Machine-learning estimates, not calculations

formula; case; theory; binding energy ((Pd_C–S_C)^1+ formed from Pd_C^1- + S_C^2+, isolated defects minus complex) [eV]
4H-SiC; palladium-sulfur pair (PdC–SC); surrogate DFT-HSE06; 1